Neural-network predictions for real and hypothetical materials (not simulated directly)

According to ML-r²SCAN, SnPdTi2 (space group I4/mmm) has a 13 component of the elastic stiffness tensor in Voigt notation of 109 GPa.
At the ML-r²SCAN level, Al2SnO7B2 (space group R32) (at 300 K) shows a median velocity of the phonons responsible for heat conduction of 2.5 km s⁻¹.
At the ML-r²SCAN level, Al2InPd8 (space group C2/m) shows a bare intraband plasma frequency ħω_p of 5.3 eV.
According to ML-r²SCAN, GaZn3Ni4 (space group I4/mmm) (remark: probably metallic, and in good metals electrons carry most of the heat) has a minimum lattice thermal conductivity κ_min of 1.2 W/m·K.